According to ML-r²SCAN, Ti12Ir3As (#13) has a formation energy of -0.59 eV atom⁻¹.
According to ML-r²SCAN, amorphous Fe53Co19B28 (remark: a learned potential made the glass) has a density of 7.44 g/cm^3.
At the ML model of a learned potential level, amorphous Si63Ti22Sc15 oxide shows a density of 2.64 g/cm^3.
At the ML-r2SCAN+rVV10 level, C10H14Cl2RhN2O2 (#15) shows a bulk modulus of 15.2 GPa.
According to ML-r²SCAN, the YHfOs4 (10-10) surface (#186) has a surface energy per unit area of 2.54 J m-2.
At the ML-r²SCAN level, a PtCr gate electrode on ZrO2 (remark: a learned potential made the glass) shows a W_sep (unrelaxed) of 2.63 J m-2.
At the ML-PBEsol + spin-orbit coupling level, Y25HfCo10Ge3 (#147) shows an intrinsic resistivity at 300 K of 250 μΩ·cm.
At the ML-r²SCAN level, the VCu (331) surface (#227) shows an E_vac − EF of 4.24 eV.